Li2Ca2Ge5O13 (R3m) by ML-r2SCAN -> hole mass 6.2 mₑ
Sr2P2Se6 (R-3) by ML-HSE06 -> estimated band gap 3.06 eV
Cr2Ni2Ir (P4/mbm) by ML-r2SCAN -> estimated band gap 0.00 eV
NaBi3Se5 (C2/m) by ML-r2SCAN+rVV10 -> shear modulus G 18.7 GPa
In(101) coating on Ca-terminated CaTiO3(010) by ML-r2SCAN+rVV10 (remark: this method failed a lab check) -> ideal work of separation (W_sep) 0.67 J/m2
Li5NbO5 (P-1) by ML-r2SCAN -> enthalpy of formation -2.46 eV per atom
Li4HgTeO6 (C2) by ML-HSE06 -> estimated band gap 3.08 eV
(0 1 0) AgBiSeS surface (Cc), from the bulk band edges by ML-r2SCAN+rVV10 -> ionization potential (IP) 5.26 eV
Cmcm ZrSi2(010) on Fm-3m Ca(111) by ML-r2SCAN+rVV10 (remark: this method failed a lab check) -> separation work 2.87 J/m2
(2 1 -1) NaLuVGaC2O10 surface (P-1) by ML-r2SCAN -> specific surface energy 0.58 J/m2
VCoPdGa (F-43m) by ML-r2SCAN -> enthalpy of formation -0.28 eV per atom
(10-14) CaIn3Ga surface (R-3m) by ML-r2SCAN -> E_vac − E_F 3.82 eV
ScFeO3 (Pnma), (121) surface, from the bulk band edges by ML-r2SCAN+U -> ionization potential (IP) 6.93 eV
Ba6Nb3Al3Te14 (I4mm) by ML-r2SCAN+rVV10 -> estimated band gap 0.00 eV
BiRh2Te3 (Pm) by ML-r2SCAN -> K_0 96 GPa
(1 0 1) Ag2InTbS4 surface (I-4) by ML-r2SCAN -> specific surface energy 0.45 J/m2